Estimates, from a fitted model

# ML-estimated Poissons ratio; ML-estimated heat of formation [eV atom⁻¹]; ML-estimated bulk modulus [GPa]; ML-estimated thermal conductivity [W/(m K)]
Lu5In: 0.26, -0.29, 56, 11.8
Er5Fe11O24: 0.30, -2.45, 160, 5.4
Na0.94S0.06Br: 0.27, -1.75, 20, 1.51
AlSc6SiC4: 0.20, -0.79, 120, 13.0
AlCo2O2: 0.31, -1.74, 180, 7.2
thallium(III) bromide: 0.31, -0.58, 13, 0.433
K2Se0.95O0.05: 0.29, -1.32, 19, 2.33
NaV: 0.29, 0.24, 27, 22.7
Li9.852Ru6.568Si4: 0.28, -0.37, 90, 15.7
tetragonal Li-Fe-Bi compound LiFeBi (P4/nmm): 0.27, -0.15, 48, 5.3
lanthanum calcium aluminum oxide La2CaAl2O7: 0.25, -3.64, 160, 3.52
nickel palladium oxide Ni2PdO: 0.35, -0.48, 170, 29.4
EuSb6Pd3Se9S4: 0.31, -0.48, 35, 0.87
barium aluminum dysprosium oxide BaAl2Dy2O7: 0.25, -3.66, 160, 2.95
Sr3FeAs3C3: 0.28, -0.41, 46, 2.34
Ti6ZnSiC4: 0.20, -0.86, 170, 25.4
samarium barium aluminum oxide Sm2BaAl2O7: 0.24, -3.63, 160, 3.16
europium platinum chloride EuPtCl7: 0.29, -1.39, 19, 1.34
Ge2Hf3O2S3: 0.28, -1.92, 120, 9.8
Mg-Au compound MgAu2: 0.38, -0.43, 110, 129
K2NaI2Cl5: 0.33, -1.39, 13, 0.52
zinc tin nitride Zn0.6Sn1.4N2: 0.27, -0.05, 140, 12.6
Ti0.5B1.97Sn0.5: 0.18, -0.48, 190, 41.2
Ti2V8Si9Pt: 0.22, -0.64, 180, 4.85